Surrogate-model predictions

ML-r2SCAN+rVV10 gives R32 Ni3Se2(10-11) on Pm-3m CsCl(110) (remark: this method failed a lab check: work of separation) an interface separation energy of 0.37 J m-2.